Estimated by a model fitted to DFT

When Fm-3m ScB12(110) on P42/mnm ZnF2(100) is calculated with ML-predicted r2SCAN+rVV10 (remark: this method failed a lab check: work of separation), the work of separation W_sep is 2.06 J m⁻².